Surrogate-model predictions

ML-estimated HSE06 run on wurtzite GaN, Y_Ga-Cr_i pair (remark: shallow levels aren't counted) finished: location of ε(+1/0) above the valence band edge = 2.74 eV
ML-estimated HSE06 run on monoclinic HfO2, substitutional Nb on the Hf sublattice paired with substitutional Se on the O sublattice (remark: shallow levels aren't counted) finished: ε(0/-1) measured down from the conduction band edge = 1.39 eV
surrogate r2SCAN run on SiC [P63mc], Cr in interstitial configuration in the +2 charge state, 4H finished: migration barrier = 3.1 eV
ML-predicted HSE06 run on diamond cubic Si [Fd-3m], extra, interstitial iron atom next to an extra, interstitial oxygen atom finished: charge-neutral pair binding energy = 0.43 eV
ML-predicted HSE06 run on monoclinic ZrO2, complex of substitutional Ga on the Zr site and a single In atom replacing Zr at nearest-neighbour separation finished: association energy for Ga_Zr(+1) + In_Zr(0) → Ga_Zr–In_Zr(+1) = 1.3 eV
surrogate HSE06 run on zinc-blende ZnSe [F-43m], P on Se's site next to a vacancy of Se finished: binding energy (positive if they attract) (P_Se(-1) + v_Se(0) → P_Se–v_Se(-1)) = 0.23 eV
ML-HSE06 run on θ-Al2O3 [C2/m], K at an interstitial site paired with a vacant Al site at nearest-neighbour distance (remark: shallow levels aren't counted) finished: 0/-1 level, VBM-referenced = 1.35 eV
ML-estimated HSE06 run on HfZrO4 [Pc], yttrium in place of one hafnium atom paired with an extra, interstitial manganese atom, an ordered alloy (remark: shallow levels aren't counted) finished: CBM-referenced depth of ε(+2/+1) = 3.28 eV